Estimates for ideal, clean interfaces

According to surrogate r2SCAN+rVV10, C2/m Pt$_{3}$Si(110)/R$\bar{3}$ scandium chloride (0001) (remark: this method failed a lab check: work of separation) has a work of interfacial separation of 0.34 J/m². According to surrogate r2SCAN+rVV10, Fm-3m Pt(100) on I-4 Ni3P(110) has a work of interfacial separation of 3.55 J/m². According to surrogate r2SCAN+rVV10, Im$\bar{3}$ iridium triphosphide (100)/Pnma strontium hafnate (010) has a work of interfacial separation of 1.13 J/m². At the surrogate r2SCAN+rVV10 level, R$\bar{3}$m SrSn$_{2}$As$_{2}$(0001)/P6$_{3}$/mmc titanium silicon carbide (0001) shows a work of interfacial separation of 2.05 J/m². According to surrogate r2SCAN+rVV10, Pm$\bar{3}$m strontium titanate (110)/Fm$\bar{3}$m potassium hexafluorosilicate (110) has a work of interfacial separation of 0.52 J/m². At the surrogate r2SCAN+rVV10 level, Pa$\bar{3}$ palladium diantimonide (110)/P$\bar{3}$m1 platinum diselenide (0001) shows a work of interfacial separation of 0.7 J/m². At the surrogate r2SCAN+rVV10 level, P4/mmm iron platinum (001)/P$\bar{6}$m2 tantalum nitride (11$\bar{2}$0) shows a work of interfacial separation of 4 J/m². At the surrogate r2SCAN+rVV10 level, Pnma FeB(001) on C2/c Ta6S(10-1) shows a work of interfacial separation of 3.54 J/m². At the surrogate r2SCAN+rVV10 level, Pm-3n V3Si(100) on Pm-3m TaIr3(111) shows a work of interfacial separation of 5.26 J/m². According to surrogate r2SCAN+rVV10, I4$_{1}$/amd tin(110)/Pm$\bar{3}$m LuMg(110) has a work of interfacial separation of 2.2 J/m². At the surrogate r2SCAN+rVV10 level, Fm-3m Co2MnSn(110) on Fm-3m TiN(100) shows a work of interfacial separation of 2.25 J/m². According to surrogate r2SCAN+rVV10, Cmcm hafnium disilicide (021)/P6$_{3}$/mmc thallium(10$\bar{1}$0) has a work of interfacial separation of 1.11 J/m². At the surrogate r2SCAN+rVV10 level, Im$\bar{3}$m lithium(100)/Pm$\bar{3}$m cesium auride (110) (remark: this method failed a lab check: work of separation) shows a work of interfacial separation of 0.8 J/m². According to surrogate r2SCAN+rVV10, Pmmn Cu$_{3}$Sn(001)/R$\bar{3}$m RbErS$_{2}$(10$\bar{1}$4) (remark: this method failed a lab check: work of separation) has a work of interfacial separation of 0.65 J/m². According to surrogate r2SCAN+rVV10, P$\bar{6}$m2 tungsten carbide (10$\bar{1}$0)/P4$_{2}$/mnm nickel fluoride (100) (remark: this method failed a lab check: work of separation) has a work of interfacial separation of 0.67 J/m². At the surrogate r2SCAN+rVV10 level, P4$_{2}$/mnm dititanium nitride (110)/Fm$\bar{3}$m aluminum(111) shows a work of interfacial separation of 3.29 J/m². At the surrogate r2SCAN+rVV10 level, Pm-3m Pd3Sn(100) on Pnma SrNbO3(010) shows a work of interfacial separation of 2.69 J/m². At the surrogate r2SCAN+rVV10 level, P4/nmm zirconium silicon selenide (001)/Pbca palladium diselenide (001) (remark: this method failed a lab check: work of separation) shows a work of interfacial separation of 0.27 J/m². According to surrogate r2SCAN+rVV10, Im$\bar{3}$m tantalum(110)/R$\bar{3}$m barium orthovanadate (01$\bar{1}$2) (remark: this method failed a lab check: work of separation) has a work of interfacial separation of 1.29 J/m². At the surrogate r2SCAN+rVV10 level, P6$_{4}$22 tantalum disilicide (10$\bar{1}$1)/I4/mcm pentatantalum trisilicide (110) shows a work of interfacial separation of 4.4 J/m². According to surrogate r2SCAN+rVV10, P6$_{2}$22 niobium digermanide (0001)/P4$_{2}$/mnm tantalum dioxide (100) has a work of interfacial separation of 1.49 J/m². According to surrogate r2SCAN+rVV10, Fm-3m Pt(110) on Pnma PtSi(101) has a work of interfacial separation of 4.11 J/m². According to surrogate r2SCAN+rVV10, P6$_{3}$/mmc nickel antimonide (10$\bar{1}$0)/Fm$\bar{3}$m nickel disilicide (111) has a work of interfacial separation of 1.24 J/m². At the surrogate r2SCAN+rVV10 level, nickel(001) on a X1 oxyorthosilicate-type lanthanum oxyorthosilicate ($\bar{1}$01) substrate (remark: this method failed a lab check: a work of adhesion's change between two substrates) shows a work of separation (WoS) of 1.46 J/m².